The numbers that follow are not calculations or measurements: all are machine-learned estimates of what the specified method would give. Some random noise has been added.

ML-predicted HSE06 puts the trapping energy (energy released when the neutral cluster binds one more neutral interstitial) for Si (Fd-3m) containing the Hf_i defect attached to the vacancy-centred Mg3V cluster at about 1.79 eV.
According to ML-predicted HSE06, the binding energy (neutral pair relative to its separate neutral parts, positive if bound) for the Nb interstitial directly beside the Ni-on-Ge substitution in Ge (Fd-3m) equals about 2.5 eV.
The ML-predicted HSE06 prediction for the pair binding strength (energy by which the neutral pair lies below its separate neutral constituents) of an extra C atom between lattice sites next to the Re-on-Si substitution in SiGe is about 2.54 eV.
The ML-predicted HSE06 stepwise interstitial binding energy for one Zn atom in an interstitial position trapped by a monovacancy with two Bi substituted in its first shell in silicon (remark: all defects neutral) is 3.5 eV.
ML-predicted HSE06 puts the attachment energy (one extra neutral interstitial joining a neutral cluster, positive if bound) for a vacancy whose nearest neighbours include one In in Si (Fd-3m) with interstitial Cl attached at about 3.1 eV.
The ML-predicted HSE06 interstitial detachment energy (cost of moving the added interstitial far from the cluster, all species neutral) for the complex formed when interstitial Ag joins a vacancy whose nearest neighbours include three Sb in silicon is about 2.6 eV.
Property: binding energy; system: a pair of adjacent defects in SiGe, ordered as zinc blende (the real alloy is random) comprising a single Zr interstitial and La substituting for Ge (remark: all defects neutral); ML-predicted HSE06 value: 2.6 eV.
Going by ML-predicted HSE06, the binding energy (separated minus paired, all defects neutral) for the nearest-neighbour pair of interstitial N and one Ta atom in an interstitial position in Si (Fd-3m) should be 1.71 eV.
If ML-predicted HSE06 is used for Zn at an interstitial site paired with Zn occupying one Ge site at nearest-neighbour distance in SiGe, the resulting pair stabilization energy (energy saved by combining two neutral defects into a neutral complex) is 1.90 eV.
Result for a defect pair in germanium with Mn on the Ge sublattice next to Sb occupying one Ge site, ML-predicted HSE06 level, pair binding energy (energy of the isolated neutral defects minus that of the neutral pair): 1.76 eV.
ML-predicted HSE06 puts the total binding energy for a single C2V defect in Si (remark: all defects neutral) at 1.16 eV.
Our ML-predicted HSE06 estimate of the total neutral-cluster binding energy for a vacancy whose nearest neighbours include two In and one Sn in Si is 4.7 eV.
